Surrogate-model predictions

According to ML-r2SCAN+rVV10, SrTl (100)/LaOBr (001) (remark: this method failed a lab check: work of separation) has a work of separation of 0.6 J/m².
According to ML-r2SCAN+rVV10, Ca2Si (001)/LaN (100) has a work of separation of 0.83 J/m².
According to ML-r2SCAN+rVV10, TiSb2 (101)/Cu (100) has a work of separation of 2.23 J/m².
According to ML-r2SCAN+rVV10, Im-3m Na(110) on F-43m BN(110) (remark: this method failed a lab check: work of separation) has a work of separation of 0.99 J/m².
At the ML-r2SCAN+rVV10 level, Nb3Se4 (10-10)/triclinic HfZrO4 (101) [baddeleyite (-101)] (remark: this method failed a lab check: work of separation) shows a work of separation of 1.27 J/m².
According to ML-r2SCAN+rVV10, Ta2Se (001)/TmIn3 (111) has a work of separation of 0.72 J/m².
According to ML-r2SCAN+rVV10, Pm-3m RuAl(100) on P-3m1 Ni2In3(0001) has a work of separation of 3.65 J/m².
At the ML-r2SCAN+rVV10 level, NdHg (100)/ScSb (100) shows a work of separation of 1.52 J/m².
At the ML-r2SCAN+rVV10 level, PdHg (110)/MgTa2O6 (101) (remark: this method failed a lab check: work of separation) shows a work of separation of 0.58 J/m².
According to ML-r2SCAN+rVV10, ThO2 (110)/CoAl2O4 (110) has a work of separation of 1.76 J/m².
According to ML-r2SCAN+rVV10, LaNi2 (100)/LaRh (010) has a work of separation of 1.87 J/m².
According to ML-r2SCAN+rVV10, AlTi4N3 (0001)/Pd4S (110) has a work of separation of 4.99 J/m².
According to ML-r2SCAN+rVV10, Fm-3m Cs2SnCl6(110) on P2/c ScNbO4(110) has a work of separation of 0.34 J/m².
According to ML-r2SCAN+rVV10, NiSb (10-11)/TiTe2 (0001) has a work of separation of 1.03 J/m².
According to ML-r2SCAN+rVV10, NaI (100)/GaSb (100) has a work of separation of 0.37 J/m².
According to ML-r2SCAN+rVV10, hexagonal Co (0001)/K (111) has a work of separation of 1.2 J/m².